A fitted model's guesses (not calculations)

1. monolayer PtTe2 in contact with As (0001): ML-r²SCAN+rVV10 with HSE06 band edges (remark: this method failed a lab check) electron Schottky barrier 0.44 eV
2. monolayer ZrSe2 in contact with TiTe2: ML-r²SCAN+rVV10 with HSE06 band edges (remark: this method failed a lab check) electron Schottky barrier 0.26 eV
3. monolayer α-In2Se3 (tetrahedral In down) in contact with WSi2 (110): ML-r²SCAN+rVV10 with HSE06 band edges (remark: this method failed a lab check) electron Schottky barrier 0.15 eV
4. monolayer PbI2 in contact with Sn (100): ML-r²SCAN+rVV10 with HSE06 band edges (remark: this method failed a lab check) electron Schottky barrier -0.06 eV
5. monolayer ZrNCl in contact with TaC (100): ML-r²SCAN+rVV10 with HSE06 band edges (remark: this method failed a lab check) electron Schottky barrier 0.03 eV
6. monolayer MoSe2 on Cu3Au(111): ML-r²SCAN+rVV10 with HSE06 band edges (remark: this method failed a lab check) electron Schottky barrier 0.63 eV
7. monolayer TiS3 on In(001): ML-r²SCAN+rVV10 with HSE06 band edges (remark: this method failed a lab check) electron Schottky barrier 0.19 eV
8. monolayer GeS in contact with HfTe2: ML-r²SCAN+rVV10 with HSE06 band edges (remark: this method failed a lab check) electron Schottky barrier 1.72 eV
9. monolayer phosphorene on TiS2: ML-r²SCAN+rVV10 with HSE06 band edges (remark: this method failed a lab check) electron Schottky barrier 1.31 eV
10. monolayer MoS2 in contact with graphite: ML-r²SCAN+rVV10 with HSE06 band edges (remark: this method failed a lab check) electron Schottky barrier 0.37 eV
11. monolayer SnO in contact with Pd (111): ML-r²SCAN+rVV10 with HSE06 band edges (remark: this method failed a lab check) electron Schottky barrier 1.89 eV
12. monolayer GeS in contact with MoSi2 (110): ML-r²SCAN+rVV10 with HSE06 band edges (remark: this method failed a lab check) electron Schottky barrier 0.89 eV
13. monolayer WSi2N4 in contact with TaS2: ML-r²SCAN+rVV10 with HSE06 band edges (remark: this method failed a lab check) electron Schottky barrier 2.40 eV
14. monolayer ZrS2 on Ga(010): ML-r²SCAN+rVV10 with HSE06 band edges (remark: this method failed a lab check) electron Schottky barrier 0.37 eV
15. monolayer PbI2 in contact with Pb (110): ML-r²SCAN+rVV10 with HSE06 band edges (remark: this method failed a lab check) electron Schottky barrier -0.28 eV
16. monolayer SnSe on Ni(100): ML-r²SCAN+rVV10 with HSE06 band edges (remark: this method failed a lab check) electron Schottky barrier 0.52 eV
17. monolayer InSe on ZrSiS: ML-r²SCAN+rVV10 with HSE06 band edges (remark: this method failed a lab check) electron Schottky barrier 0.72 eV
18. monolayer WSi2N4 in contact with TiS2: ML-r²SCAN+rVV10 with HSE06 band edges (remark: this method failed a lab check) electron Schottky barrier 2.38 eV
19. monolayer GaS in contact with 1T-TaSe2: ML-r²SCAN+rVV10 with HSE06 band edges (remark: this method failed a lab check) electron Schottky barrier 1.41 eV
20. monolayer GaS in contact with Al (110): ML-r²SCAN+rVV10 with HSE06 band edges (remark: this method failed a lab check) electron Schottky barrier 0.48 eV
21. monolayer ZrSe2 on Cd(10-10): ML-r²SCAN+rVV10 with HSE06 band edges (remark: this method failed a lab check) electron Schottky barrier 0.23 eV
22. monolayer TiS3 in contact with Au (110): ML-r²SCAN+rVV10 with HSE06 band edges (remark: this method failed a lab check) electron Schottky barrier 0.22 eV
23. monolayer SnSe2 in contact with Ta2Se: ML-r²SCAN+rVV10 with HSE06 band edges (remark: this method failed a lab check) electron Schottky barrier 0.13 eV
24. monolayer WS2 on Cu(110): ML-r²SCAN+rVV10 with HSE06 band edges (remark: this method failed a lab check) electron Schottky barrier 0.56 eV
25. monolayer GaTe on Ag(110): ML-r²SCAN+rVV10 with HSE06 band edges (remark: this method failed a lab check) electron Schottky barrier 0.39 eV
26. monolayer WSSe (S side down) in contact with Al (110): ML-r²SCAN+rVV10 with HSE06 band edges (remark: this method failed a lab check) electron Schottky barrier 0.31 eV
27. monolayer α-In2Se3 (tetrahedral In down) in contact with Ir (100): ML-r²SCAN+rVV10 with HSE06 band edges (remark: this method failed a lab check) electron Schottky barrier 0.12 eV
28. monolayer MoS2 in contact with TiN (110): ML-r²SCAN+rVV10 with HSE06 band edges (remark: this method failed a lab check) electron Schottky barrier 0.33 eV
29. monolayer PtSe2 in contact with TiN (100): ML-r²SCAN+rVV10 with HSE06 band edges (remark: this method failed a lab check) electron Schottky barrier 0.49 eV
30. monolayer Sb2Te3 in contact with TaN (100): ML-r²SCAN+rVV10 with HSE06 band edges (remark: this method failed a lab check) electron Schottky barrier -0.36 eV
31. monolayer MoSe2 in contact with TiSe2: ML-r²SCAN+rVV10 with HSE06 band edges (remark: this method failed a lab check) electron Schottky barrier 1.54 eV
32. monolayer MoSi2N4 in contact with Pt3Sn (111): ML-r²SCAN+rVV10 with HSE06 band edges (remark: this method failed a lab check) electron Schottky barrier 0.95 eV